Rough figures, taken from calculations and perturbed at random

Formula  Space group  System  Functional  Remark  Result
HfZrO₄ (hafnium zirconium oxide)  Pc, monoclinic  W–Sc defect pair (W_Hf–Sc_Hf), ordered alloy  approximate HSE06  -  binding energy (positive if they attract) (Sc_Hf(-1) + W_Hf(0) → Sc_Hf–W_Hf(-1)) -0.39 eV
monoclinic HfO₂  P2₁/c, monoclinic  Nb–F defect pair (Nb_Hf–F_O)  approximate HSE06  -  binding energy (positive if they attract) (between neutral defects) 1.65 eV
2H-MoS₂  P6₃/mmc, hexagonal  H–Ti defect pair (Hᵢ–Ti_Mo)  approximate HSE06  -  binding energy (positive if they attract) (Ti_Mo(-2) + H_i(+1) → Ti_Mo–H_i(-1)) 1.34 eV
beta-Si3N4  P63/m  Ge on Si's site next to O on N's site  approximate HSE06  the host may rearrange around Ge_Si–O_N(-3); some electrons of Ge_Si–O_N(-3) may be the host's own; the host may rearrange around O_N(-3); some electrons of O_N(-3) may be the host's own  binding energy (positive if they attract) (Fermi level at the conduction band's bottom) -1.03 eV
rutile GeO₂  P4₂/mnm, tetragonal  Si–Ga defect pair (Si_Ge–Ga_Ge)  approximate HSE06  -  binding energy (positive if they attract) (Ga_Ge(0) + Si_Ge(0) → Ga_Ge–Si_Ge(0)) 0.27 eV
sapphire (Al₂O₃)  -  vacancy–F defect pair (V_O–F_O)  approximate HSE06  F_O–v_O(-2) has rearranged away from the named sites  transition level above valence band (-1/-2) 8.18 eV
α-quartz SiO₂  P3₂21, trigonal  Hf–Ga defect pair (Hf_Si–Ga_Si)  approximate HSE06  Ga_Si–Hf_Si(-1) is lower with its parts further apart  binding energy (positive if they attract) (Ga_Si(-1) + Hf_Si(0) → Ga_Si–Hf_Si(-1)) -0.13 eV
α-GaN  -  Ga–As defect pair (Gaᵢ–As_N)  approximate HSE06  -  binding energy (positive if they attract) (between neutral defects) 0.83 eV